ML-r2SCAN+U gives the (001) face of NpLiF6 in #12 a surface energy of 0.19 J/m².
ML-r2SCAN+rVV10 gives In2LaTe in #129 a shear modulus of 22.2 GPa.
ML-r2SCAN+rVV10 with HSE06 band edges gives P-1 CaGe2O5(100) on F-43m BeS(110) a valence offset (film less substrate) of -2.33 eV.
ML-r2SCAN+rVV10 predicts that GeTh3Te2 in #123 has an estimated band gap of 0.00 eV.
ML-r2SCAN+rVV10 predicts that non-crystalline In–Nb–Zr–Hf–O (14 at.% In, 8.9 at.% Nb, 8.5 at.% Zr, 2.7 at.% Hf and 65.8 at.% O) (remark: a learned potential made the glass) has a density of 6.13 g/cm³.
ML-r2SCAN+rVV10 predicts that CaY3Bi12Te3I5 in Pnc2 has an estimated band gap of 0.16 eV.
ML-r2SCAN with HSE06's shift predicts that non-crystalline Na–Si–Mg–O (25 at.% Na, 16.3 at.% Si, 6.7 at.% Mg and 51.9 at.% O) (remark: a learned potential made the glass; this method failed a lab check) has an estimated Tauc gap of 4.94 eV.
ML-r2SCAN+rVV10 with HSE06 band edges gives hexagonal Si3N4(10-10) with a hexagonal NbN(10-10) overlayer (remark: this method failed a lab check) an electron barrier of 4.14 eV.
ML-r2SCAN predicts that Pt5Pd12Ir5Cu2 in #1 has an estimated band gap of 0.00 eV.
ML-r2SCAN with HSE06 band edges predicts that a C-for-P substitution in AlTl3P4 in #121 (in the growth environment that most promotes this defect) (remark: further charges may be stable) has a formation energy with Fermi level in mid gap of 3.05 eV.
ML-r2SCAN+rVV10 with HSE06 band edges gives a film of BeSe(110) on LaCuOS(001) a valence offset (film less substrate) of -1.61 eV.
ML-HSE06 gives non-crystalline Al–Mg–Ge–O (18.1 at.% Al, 11.7 at.% Mg, 10.5 at.% Ge and 59.8 at.% O) (remark: a learned potential made the glass) an estimated gap with tail states of 4.76 eV.
ML-r2SCAN gives Zn3Cu4 in #119 an estimated band gap of 0.00 eV.
ML-HSE06+SOC predicts that the In0.5625Al0.3125Ga0.125As–InAs0.375P0.625 heterointerface, coherently strained to (001)-oriented In0.75Al0.25As (remark: this method failed a lab check) has a hole barrier from the first layer into the second of 0.12 eV.
ML-r2SCAN+rVV10 with HSE06 band edges predicts that Mg4Nb2O9(0001) with a Ti8C5(01-12) overlayer (remark: this method failed a lab check) has an electron barrier of 0.61 eV.
ML-r2SCAN gives the (111) face of silicon(IV) sulfide in #205 an ionization potential of 6.26 eV.
ML-r2SCAN gives non-crystalline Si–Ta–La–O–N (23.2 at.% Si, 8.5 at.% Ta, 5.2 at.% La, 38.5 at.% O and 24.6 at.% N) (remark: a learned potential made the glass) an estimated gap with tail states of 2.60 eV.
ML-r2SCAN with HSE06 band edges predicts that Si on Ga's site in Ga3AlO6 in R-3 (remark: further charges may be stable) has a transition level above valence band (+1/0) of 5.30 eV.
ML-r2SCAN+U, with HSE06's ε∞ gives Zn2Mn(SH)6 in P21/c a static dielectric constant of 6.6.
ML-HSE06 on a learned potential's paths gives Sr vacancy hopping in Au2SrS2 in #141 (ion charge: 3, path: the easiest) a migration barrier of 1.28 eV.
ML-HSE06 gives YAgSnTe2Se in Cmcm an estimated band gap of 1.18 eV.
ML-r2SCAN predicts that non-crystalline Si31.8Ta1.3O66.9 (remark: a learned potential made the glass) has a formation energy of -2.92 eV/atom.
ML-r2SCAN gives Re2MgN4 in #58 an estimated band gap of 0.59 eV.
ML-HSE06+SOC gives Al0.75Ga0.25As0.8125P0.1875/AlAs on GaAs(001) (remark: this method failed a lab check) an electron barrier from the first layer into the second of -0.05 eV.
ML-r2SCAN with HSE06 band edges gives a B-for-Mg substitution in magnesium metatitanate in #161 (remark: further charges may be stable) a transition level above valence band (+1/0) of 4.30 eV.
ML-r2SCAN gives BiPo3Te2 in #115 a plasma frequency of 6.77 eV.
ML-r2SCAN gives Fe in dilute solid solution in iridium in #225 a heat of solution from its element of -0.38 eV.
ML-r2SCAN gives Cd12Hg5GeSe6S12 in #1 an electronic permittivity by r2SCAN of 6.97.
ML-r2SCAN gives a neutral Co vacancy in Ti2Co3Ir in Cmcm (Co-rich) a formation energy of 1.55 eV.
ML-r2SCAN gives Zn4NiCuLa2 in #38 a plasma frequency of 3.49 eV.
ML-r2SCAN+rVV10 predicts that YSi(111)/Sr3Ta2O8(01-15) [R-3m] (remark: this method failed a lab check) has a work of separation of 1.25 J/m².
ML-r2SCAN+rVV10 with HSE06 band edges predicts that TaN(110)/single-layer α-In2Se3 (octahedral In down) (remark: this method failed a lab check) has an electron barrier of 0.06 eV.